Compound, Space group, Functional, Estimated bandgap [eV]
NaCa3C16Cl3, P3m1, ML-HSE06, 0.00
Ca3Hf3TaN8, R-3m, ML-HSE06, 0.00
KSrCeBiO6, P-1, ML-HSE06, 3.13
FrLaZnF6, P21, ML-HSE06, 7.33